Neural-network predictions for possibly hypothetical materials.

1. Pt₆RhV (space group P4/mmm): ML-r2SCAN free-carrier plasma energy without interband screening 4.90 eV
2. TiTe₂ (space group P6₃/mmc): ML-r2SCAN+rVV10 free-carrier plasma energy without interband screening 2.47 eV
3. Na₂Ca₆P₉Pd₁₃ (space group P1̄): ML-r2SCAN free-carrier plasma energy without interband screening 2.48 eV
4. SnAgLaMg (space group F4̄3m): ML-r2SCAN free-carrier plasma energy without interband screening 3.49 eV
5. Ba₅Fe₉Si₁₀Ag₃Ge₄ (space group P4mm): ML-r2SCAN free-carrier plasma energy without interband screening 2.04 eV
6. PtRh5Au4 (space group P4/mmm): ML-r2SCAN free-carrier plasma energy without interband screening 5.75 eV
7. La2Pd3CuIr4 (space group C2): ML-r2SCAN free-carrier plasma energy without interband screening 2.99 eV
8. Zn₃AuBa₂Ge₄ (space group P4̄m2): ML-r2SCAN free-carrier plasma energy without interband screening 4.21 eV
9. TaO₂S (space group Cmcm): ML-r2SCAN+rVV10 free-carrier plasma energy without interband screening 3.86 eV
10. Cu₄AgGe₃W₄Au₇ (space group P3̄m1): ML-r2SCAN free-carrier plasma energy without interband screening 4.24 eV
11. AuNi₂Y₂ (space group Cmmm): ML-r2SCAN free-carrier plasma energy without interband screening 4.58 eV
12. Pd₂Mg₃Sc (space group Pmc2₁): ML-r2SCAN free-carrier plasma energy without interband screening 4.19 eV
13. Mo₃VC₃ (space group Pm3̄m): ML-r2SCAN free-carrier plasma energy without interband screening 5.66 eV
14. Be₂LiC (space group R3̄m): ML-r2SCAN free-carrier plasma energy without interband screening 4.80 eV
15. ReCe₃N₆ (space group Cmc2₁): ML-r2SCAN free-carrier plasma energy without interband screening 0.93 eV
16. GdIrSb (space group Pnma): ML-r2SCAN free-carrier plasma energy without interband screening 3.32 eV
17. Y3Pt4Ga2 (space group C2/m): ML-r2SCAN free-carrier plasma energy without interband screening 4.02 eV
18. InPtCoZr (space group F4̄3m): ML-r2SCAN free-carrier plasma energy without interband screening 2.70 eV
19. Ag₈CaAs₄ (space group I4/m): ML-r2SCAN free-carrier plasma energy without interband screening 3.07 eV
20. Rh₃Fe (space group P6₃/mmc): ML-r2SCAN free-carrier plasma energy without interband screening 4.06 eV
21. V₆GdGe₆ (space group Fmmm): ML-r2SCAN free-carrier plasma energy without interband screening 2.53 eV
22. Pd₃Ni₆V₁₆Nb₂Pu (space group Cmcm): ML-r2SCAN free-carrier plasma energy without interband screening 2.14 eV
23. Rh₅C₂ (space group C2/c): ML-r2SCAN free-carrier plasma energy without interband screening 3.60 eV
24. Ca₂V (space group C2/m): ML-r2SCAN free-carrier plasma energy without interband screening 2.07 eV